Estimates for ideal, clean interfaces

According to surrogate r2SCAN+rVV10, tetragonal Ti$_5$Se$_4$(100) on top of hexagonal Zr(10$\bar{1}$1) has a work of separation per unit area of 1.96 J m-2.